Estimated by a model fitted to DFT

| Formula | Theory | Remark | Work of separation W_sep [J m-2] |
|---|---|---|---|
| CuZn(110)/HfSi(210) stack | ML-estimated r2SCAN+rVV10 | this method has passed no lab check, and failed one on pairs that react | 2.65 |
| film of orthorhombic Y4C5(010) on cubic NiSi2(111) | ML-estimated r2SCAN+rVV10 | - | 3.19 |
| film of tetragonal Sn(100) on cubic Al(100) | ML-estimated r2SCAN+rVV10 | - | 1.27 |
| film of hexagonal Sc5Ge3(10-10) on orthorhombic NdScO3(001) | ML-estimated r2SCAN+rVV10 | this method failed a lab check: work of separation | 2.31 |
| film of cubic BeTe(111)A on rhombohedral NaYS2(0001) | ML-estimated r2SCAN+rVV10 | - | 0.67 |
| film of cubic Co2MnSi(111) on rhombohedral NaYS2(0001) | ML-estimated r2SCAN+rVV10 | this method failed a lab check: work of separation | 1.04 |
| film of tetragonal InBi(001) on cubic Ir(111) | ML-estimated r2SCAN+rVV10 | - | 2.31 |
| film of tetragonal TiH2(101) on hexagonal YbSi2(10-11) | ML-estimated r2SCAN+rVV10 | - | 1.67 |
| film of cubic ThN(100) on triclinic CaGe2O5(10-1) | ML-estimated r2SCAN+rVV10 | this method failed a lab check: work of separation | 3.17 |
| Os(0001)/Ca-terminated CaSnO3(010) stack | ML-estimated r2SCAN+rVV10 | this method failed a lab check: a work of adhesion's change between two substrates | 1.03 |
| Pm-3m BaMoO3(110) on I4/m Ti5Se4(100) | ML-estimated r2SCAN+rVV10 | - | 1.23 |
| P6/mmm VB2(10-12) on R-3m KLaS2(10-14) | ML-estimated r2SCAN+rVV10 | this method failed a lab check: work of separation | 1.52 |
| P-421m BaSe3(100) on Fm-3m BaF2(111) | ML-estimated r2SCAN+rVV10 | - | 0.51 |
| P63/mmc CrSb(0001) on P3121 BiPO4(0001) | ML-estimated r2SCAN+rVV10 | this method failed a lab check: work of separation | 1.73 |
| film of tetragonal NbIr(100) on tetragonal Mo3B2(110) | ML-estimated r2SCAN+rVV10 | - | 5.58 |
| film of cubic NbO(110) on cubic NiO(100) | ML-estimated r2SCAN+rVV10 | this method failed a lab check: work of separation | 1.33 |
| film of cubic CoSi2(110) on cubic YbHg(100) | ML-estimated r2SCAN+rVV10 | - | 2.94 |
| film of hexagonal Pt2B(0001) on orthorhombic GdAlO3(110) | ML-estimated r2SCAN+rVV10 | this method failed a lab check: work of separation | 1.48 |
| film of cubic Na(110) on cubic C(110) | ML-estimated r2SCAN+rVV10 | this method failed a lab check: work of separation | 1.59 |
| film of cubic ThN(100) on cubic Co(111) | ML-estimated r2SCAN+rVV10 | - | 2.87 |
| film of monoclinic Ba2Bi2O5(100) on monoclinic AlNbO4(001) | ML-estimated r2SCAN+rVV10 | - | 0.7 |
| film of monoclinic AlNbO4(20-1) on tetragonal RbAgO(110) | ML-estimated r2SCAN+rVV10 | - | 0.93 |
| Pm-3m NiAl(110) on P4mm BaTiO3(100) | ML-estimated r2SCAN+rVV10 | this method failed a lab check: work of separation | 1.81 |
| film of orthorhombic Ir2Si(001) on orthorhombic Pd3B(001) | ML-estimated r2SCAN+rVV10 | - | 3.94 |